These calculated values have been blurred a little, so none is exact

With approximate HSE06, we obtain for a Si atom occupying a C site beside P replacing a C atom in 4H-SiC a binding energy in the neutral charge state of 0.38 eV.
Calculations on the F_O-V_O pair in HfSiO4 (I41/amd) with approximate HSE06 yield a +1/-1 charge-state transition energy above the VBM of 5.48 eV.
Calculations on interstitially diffusing Sn carrying total charge +2 in ZnS (zinc-blende) with approximate r2SCAN (remark: In r2SCAN a form with the displaced host atom further from the guest, or the host further rearranged, lies up to 0.2 eV below the lowest compact form) yield a migration enthalpy (in all three dimensions) of 0.42 eV.
With approximate HSE06, we obtain for Ge substituting for Y next to the V_Y defect in bixbyite Y2O3 (remark: Ge_Y–v_Y(-4) may not be converged) an energy of the -2/-4 transition above the valence band top of 4.81 eV.
With approximate HSE06, we obtain for Sn substituting for Hf as a nearest neighbour of a vacancy on the O sublattice in monoclinic HfO2 (P21/c) a binding energy (positive if they attract) (Sn_Hf(0) + v_O(+2) → Sn_Hf–v_O(+2)) of 0.32 eV.
With approximate HSE06, we obtain for sulfur at a nitrogen site beside carbon replacing a gallium atom in wurtzite GaN a binding energy (positive if they attract) (C_Ga(+1) + S_N(+1) + e⁻ → C_Ga–S_N(+1)) of 0.96 eV.
With approximate HSE06, we obtain for a complex of a vacancy left by a missing Ge atom and substitutional Si on the Ge site at nearest-neighbour separation in quartz-type GeO2 (remark: Si_Ge–v_Ge(-4) may not be converged; Si_Ge–v_Ge can rearrange into a lower defect; v_Ge(-4) may not be converged; v_Ge can rearrange into a lower defect) a reaction energy gain for Si_Ge(0) + v_Ge(-4) → Si_Ge–v_Ge(-4) of -0.57 eV.
With approximate HSE06, we obtain for a complex of La on the Al sublattice and an empty O lattice site at nearest-neighbour separation in α-Al2O3 a ε(-1/-2) − E_V of 7.72 eV.